However they are worded, all statements below give machine-learned estimates of the named method's results, not calculations or measurements. Some random noise has been added.

Modelling a single O interstitial bound to the vacancy-centred NV cluster in diamond-cubic germanium (remark: all defects neutral) with ML-HSE, one finds that the interstitial trapping energy is about 1.6 eV.
The ML-HSE data give the pair binding energy (neutral defects, positive means attraction) for a vanadium-on-B substitution complexed with a Cr-on-B substitution in cubic boron nitride (BN) (F-43m, no. 216) as about 0.7 eV.
The predicted binding energy of the complex for neutral pair from neutral constituents (positive = bound) for a scandium-for-lanthanum substitution neighboring chlorine at an interstitial site in A-lanthanum oxide, using ML-HSE, is 1.4 eV.
Property: association energy (isolated defects minus complex) for neutral pair from neutral constituents; system: W_i–S_O in rutile SnO2 (P42/mnm); ML-HSE value: about 0.3 eV.
Based on ML-HSE, the pairing energy for neutral defects (isolated defects minus complex) for the Ni interstitial adjacent to the Ag interstitial in zinc selenide (ZnSe) is estimated at 1.0 eV.
Entry for BaGe6 (relaxed from COD 4341768) on Si(110) with the Ta interstitial at the interface (remark: an idealized interface): ML-r²SCAN best-site segregation energy (interface minus semiconductor interior) = -1.1 eV.
Applied to the Hf interstitial at the plane of contact between YGe and Si(110) (remark: an idealized interface), ML-r²SCAN gives the best-site segregation energy as -2.1 eV.
The separation energy per unit area (after relaxation, impurity kept on the side that minimizes the energy) that ML-r2SCAN+rVV10 assigns to bixbyite-type In2O3(110) coated with AgMg(110), with an amount of B equivalent to 3/4 ML at the boundary (remark: this method failed a lab check: a work of adhesion's change between two substrates) is 1.35 J/m².
Next is CuAu(101) on Ti-terminated TiB2(0001) with 0.19 ML of Mn between them (remark: not checked against measurements), where ML-r²SCAN puts the impurity-modified work of separation at 3.06 J/m².
Using ML-r²SCAN, we find that the interfacial work of separation for the Bi(0001)/WO3(001) junction incorporating 7.4 atoms of F per square nanometre (remark: not checked against measurements) is about 0.22 J/m².
For a system consisting of Mg(0001)/YSi(010) with O at 12.2 atoms per nm² between film and substrate (remark: this method has passed no lab check, and failed one on pairs that react), the ML-r2SCAN+rVV10 relaxed separation work is 1.7 J/m².
